To the reader: each result here is what a machine-learned model estimates the named functional would give, not a calculation or measurement. Some random noise has been added.

For reference, the estimated r2SCAN work of separation (relaxed separated slabs minus the joined interface, per unit area, with the impurity on its preferred side) for Sn(100) deposited over O at 11.4 atoms per nm² on baddeleyite-type HfO2(001) (remark: not checked against measurements) is 1.20 J/m².
In this work, the relaxed separation work (lower of the values for leaving the impurity on the film or on the substrate) for a film of Sb(0001) on ζ-Fe2N-type W2C(111) with B at a coverage of 0.50 ML at the interface (remark: not checked against measurements) at the estimated r2SCAN level is 1.05 J/m2.
Estimated work of separation after relaxation for Ti(0001) deposited over N at 9.2 atoms per nm² on rhombohedral trifluoride-type AlF3(10-10) (remark: not checked against measurements) (estimated r2SCAN): 1.63 J/m².
Method: estimated r2SCAN; property: relaxed work of separation (cost per unit area of detaching the film, with the impurity on the more favourable face); structure: a film of Re(0001) on AlN(11-20) (wurtzite structure) with 8.7 atoms of Al per square nanometre at the interface (remark: not checked against measurements); value: 1.95 J/m2.
Estimated r2SCAN | the Re(0001)/HfO2(101) (tetragonal zirconia structure) stack with C at 6.7 atoms per nm² between the layers (remark: not checked against measurements) | work of adhesion (energy per area to part the interface into relaxed surfaces, leaving the impurity where the energy is lower) | 0.84 J/m2
For MgF2(101) (rutile structure) covered first with an amount of Mg equivalent to 0.19 ML and then with Pt3Sn(111) (remark: not checked against measurements), the interfacial work of separation expected from estimated r2SCAN is about 0.6 J/m².
In this work, the relaxed film-substrate work of separation for the Co(0001)-on-X1 oxyorthosilicate-type La2SiO5(100) interface carrying 0.30 ML of H (remark: not checked against measurements) at the estimated r2SCAN level is about 0.7 J/m2.
The estimated r2SCAN+rVV10 functional places the relaxed interfacial work of separation for the Al3Sc(111)/B-ended aluminium diboride-type HfB2(0001) interface with 9.1 Ti atoms per square nanometre (remark: this method has passed no lab check, and failed one on pairs that react) at about 4.1 J/m2.
Note that the estimated r2SCAN+rVV10 interfacial work of separation for Al(111) on Ti-ended TiB2(0001) (aluminium diboride structure) with 5.4e14 O atoms per square centimetre where the two meet (remark: this method has passed no lab check, and failed one on pairs that react) is about 2.4 J/m2.
Within estimated r2SCAN+rVV10, the impurity-modified work of separation for Au(111)/baddeleyite-type HfO2(-111) with 3.4e14 H atoms per square centimetre between film and substrate (remark: this method failed a lab check: a work of adhesion's change between two substrates) comes to 0.7 J/m2.
If you need the interfacial work of separation for a film of Pt(111) on SiO2(001) (α-cristobalite structure) with C at an areal density of 7.0 nm^-2 at the interface (remark: this method failed a lab check: a work of adhesion's change between two substrates), estimated r2SCAN+rVV10 gives 2.44 J/m2.
Result for Nb(110) on delafossite-type PtCoO2(01-12) with 1/4 ML of B between them (remark: this method has passed no lab check, and failed one on pairs that react), estimated r2SCAN+rVV10 level, interfacial work of separation: about 3.7 J/m2.
For the relaxed work of separation (cost per unit area of detaching the film, with the impurity on the more favourable face) of In(101)/polar orthorhombic hafnia-type HfO2(100) with an amount of O equivalent to 0.75 ML between film and substrate (remark: this method failed a lab check: a work of adhesion's change between two substrates), estimated r2SCAN+rVV10 yields about 1.82 J/m2.
Note that the estimated r2SCAN+rVV10 work of separation (relaxed, with the impurity staying on whichever surface gives the lower energy) for Pb(111) in contact with V-ended V2AlC(0001) (211 MAX structure) across an interface containing a sheet density of 9.6e14 H atoms per cm² (remark: this method has passed no lab check, and failed one on pairs that react) is 1.2 J/m2.
According to estimated r2SCAN, the work of separation (relaxed, with the impurity staying on whichever surface gives the lower energy) for Ca(001) on β-gallia-type Ga2O3(100) with 13.7 atoms/nm² of B between them (remark: not checked against measurements) equals 0.6 J/m2.
The relaxed work of adhesion that estimated r2SCAN assigns to Ni(001) on HfO2(101) (tetragonal zirconia structure) with Cl at 3/4 monolayer coverage trapped beneath the film (remark: not checked against measurements) is 0.24 J/m².
In estimated r2SCAN, the relaxed adhesion energy (work per area to split the interface, minimized over which surface keeps the impurity) associated with Sr(001) on TiC(001) (rock salt structure) with 7.1e14 atoms/cm² of O between them (remark: not checked against measurements) is about 0.2 J/m².
Note that the estimated r2SCAN+rVV10 relaxed interfacial work of separation for Co(0001) in contact with TiO2-ended cubic perovskite-type SrTiO3(001) across an interface containing 13.2 atoms of N per square nanometre (remark: this method failed a lab check: a work of adhesion's change between two substrates) is 0.5 J/m².
